Surrogate-model predictions

ZnS, 0 state of Sn interstitial, zinc-blende / ML-estimated r2SCAN / migration barrier 0.81 eV
GaP (F-43m), Ru in interstitial configuration, q = +2, zinc-blende / surrogate r2SCAN / activation energy for migration 1.38 eV
silicon, As interstitial [0] / ML-r2SCAN / rate-limiting migration barrier 0.3 eV
α-quartz SiO2, Sr on the Si site next to interstitial N / ML-HSE06 (remark: shallow levels aren't counted) / ε(+2/+1) referenced to the valence band edge 0.51 eV
4H-SiC, interstitial Cu paired with F substituting for C at nearest-neighbour distance / ML-estimated HSE06 (remark: shallow levels aren't counted) / ε(+2/+1) − E_V 1.84 eV
zinc-blende CdTe (F-43m), V_Cd-Ni_i pair / ML-estimated HSE06 / pair binding energy (v_Cd(-2) + Ni_i(+1) → v_Cd–Ni_i(-1)) 1.04 eV
bixbyite In2O3, substitutional C on the O site next to C occupying one In site / estimated HSE06 / complex binding energy, C_In(+1) + C_O(+6) → C_In–C_O(+7) 0.72 eV
bulk hexagonal BN, complex of a Mg_B substitution and interstitial Fe / ML-estimated HSE06 / complex binding energy for total charge -1 1.13 eV